Estimates, from a fitted model

# ML-estimated hardness [GPa]; ML-estimated θ_D [K]
SbMo6Se8 3.73, 214
EuKCo 0.77, 123
KLaAgS3 1.58, 226
SnCoNiPt (space group Fm-3m) 2.85, 271
SrLuAgS3 (space group Cmcm) 2.27, 255
Ti0.97Mo0.03B2 26.8, 1189
Ti4.968Si2.872Al0.048Pd0.112 (space group P6_3/mcm) 13.2, 556
Ba2Ti2Mn3Se6S3 2.22, 227
TaC0.7905N0.1395 20.7, 529
Cu7SbS6 1.84, 255
In0.9Pt0.1 1.14, 152
Re0.24W0.76O3 7.4, 354
GaNaS6Sn2 2.24, 229
Au5S3 0.88, 91.7
Pd2.93Au0.07Pb 2.30, 247
Sc4Si3 7.4, 503
Co1.18Cr0.82FeGe 6.7, 376